Estimated by a model fitted to DFT

Calculations on a hexagonal ZnO(0001)A/tetragonal Na4OI2(001) junction with ML-r2SCAN+rVV10 yield an ideal work of separation (W_sep) of 0.56 J m⁻².